ML estimates for materials that may not exist (not simulated directly):

With ML-r2SCAN+rVV10, we obtain for La₂Tl₂MoSe₇ (P321) a mean linear thermal expansion at 300 K of 16.4 ppm/K. With ML-r2SCAN, we obtain for Ca₄As₆O₁₉ (I23) a mean linear thermal expansion at 300 K of 7.8 ppm/K. Calculations on MgTi(BO₃)₂ (R-3) with ML-r2SCAN, quasi-harmonic to first order yield a mean linear thermal expansion at 300 K by r2SCAN of 7.5 10⁻⁶/K. Calculations on SrRu₂Al₂B (C2/m) with ML-r2SCAN yield a mean linear thermal expansion at 300 K of 8.2 ppm/K. Calculations on WRu₇ (P-6m2) with ML-r2SCAN yield a mean linear thermal expansion at 300 K of 6.2 ppm/K. With ML-r2SCAN, quasi-harmonic to first order, we obtain for Zr₁₂ScTiAl₃W₃ (P-3m1) a mean linear thermal expansion at 300 K by r2SCAN of 7.2 10⁻⁶/K. Calculations on Hf₇VN₈ (I-4m2) with ML-r2SCAN yield a mean linear thermal expansion at 300 K of 6.3 ppm/K. With ML-r2SCAN, we obtain for MgNi₄B₄ (P4₂/n) a mean linear thermal expansion at 300 K of 9.4 ppm/K.